This document contains no calculations or measurements, only machine-learned estimates of what each named method would give. Some random noise has been added.

The predicted relaxed work of separation (cost per unit area of detaching the film, with the impurity on the more favourable face) for In(101) bonded to X1 oxyorthosilicate-structured La2SiO5(-101) with O at 1/2 monolayer coverage in between (remark: this method failed a lab check: a work of adhesion's change between two substrates), using ML-predicted r²SCAN+rVV10, is 0.83 J/m^2.
With the ML-predicted DFT-r2SCAN functional, the relaxed separation work for N-terminated ε-Fe2N-structured Ta2N(11-21) coated with Mo(110), with 9.8e14 atoms/cm² of B at the boundary (remark: not checked against measurements) works out to 2.61 J/m^2.
Modelling the Au(111)/B-type pentoxide-structured Nb2O5(111) boundary decorated with 5.0 atoms of S per square nanometre (remark: not checked against measurements) with ML-predicted DFT-r2SCAN, one finds that the work of separation (relaxed separated slabs minus the joined interface, per unit area, with the impurity on its preferred side) is 0.17 J/m^2.
Estimated interfacial work of separation for Rh(001) on zircon-structured ZrSiO4(101) with 6.8 H atoms per square nanometre where the two meet (remark: not checked against measurements) (ML-predicted DFT-r2SCAN): 1.2 J/m^2.
This section concerns Ru(0001)/C-terminated tungsten carbide-structured WC(0001) with C at 0.46 monolayer coverage between film and substrate (remark: this method has passed no lab check, and failed one on pairs that react), whose relaxed film-substrate work of separation in ML-predicted r²SCAN+rVV10 is 3.32 J/m^2.
For Sn(100) bonded to SiC(11-20) (4H type) with 0.17 ML of C in between (remark: this method failed its lab check), ML-predicted r²SCAN+rVV10 gives the relaxed work of separation (impurity left on the energetically preferred surface) as 1.91 J/m^2.
Within the ML-predicted r²SCAN+rVV10 approximation, the relaxed interfacial work of separation for Ba(110) bonded to N-terminated antiperovskite-structured Ti3AlN(001) with 2.38 ML of C in between (remark: this method has passed no lab check, and failed one on pairs that react) takes the value 3.00 J/m^2.
In the ML-predicted DFT-HSE06 description of Li on Si's site next to Sb on Zr's site in ZrSiO4 (I41/amd), the pair binding energy for neutral pair from neutral constituents (positive = bound) is 5.63 eV.
Note on a vacant site bordered by two B and two Mg in substitutional positions in silicon-I: total binding energy (energy released on assembling the neutral cluster from isolated neutral defects) with ML-predicted DFT-HSE06 is about 3.9 eV.
For one Mg atom in place of a host Si atom at the junction of Cd and Si(110) (remark: an idealized interface), the ML-predicted DFT-r2SCAN best-site segregation energy (interface minus semiconductor interior) is -1.8 eV.
System: the Mo_i defect held at the dopant-decorated vacancy BV in diamond-cubic Ge (Fd-3m); functional: ML-predicted DFT-HSE06; neutral-interstitial binding energy: 4.2 eV.
As for an extra Al atom between lattice sites at the plane of contact between Cu2As and Si(001) (remark: an idealized interface), the segregation energy (energy change on moving the dopant from inside the semiconductor to its most stable interface site) with ML-predicted DFT-r2SCAN comes out at -2.21 eV.
With exchange and correlation described by ML-predicted DFT-HSE06, the binding energy (neutral pair relative to its separate neutral parts, positive if bound) for a defect pair in monolayer MoSe2 with a single Sn atom replacing Mo next to a single Ru adatom is 2.6 eV.
For the work of separation (relaxed, with the impurity staying on whichever surface gives the lower energy) for the Cu(111)/Hf-terminated aluminium diboride-structured HfB2(0001) stack with F at 10.5 atoms per nm² between the layers (remark: this method has passed no lab check, and failed one on pairs that react), the ML-predicted r²SCAN+rVV10 value is about 0.26 J/m^2.
The table lists the ML-predicted DFT-r2SCAN interface segregation energy (lowest-energy interface site minus semiconductor bulk site) for the Fe interstitial at the interface between VRh (relaxed from COD 1523175) and Si(001) (remark: an idealized interface) as -2.6 eV.
For reference, the ML-predicted DFT-r2SCAN bulk-to-interface transfer energy (dopant energy at the best interface site minus that in the semiconductor) for an interface between amorphous SiO1.22N0.52 and Si(001) containing a substitutional Ga atom (remark: an idealized interface; a learned potential made the glass) is 0.7 eV.
The ML-predicted DFT-r2SCAN data give the interfacial segregation energy for the amorphous La2O3/Ge(001) interface with Ni at an interstitial site (remark: an idealized interface; a learned potential made the glass) as -0.34 eV.
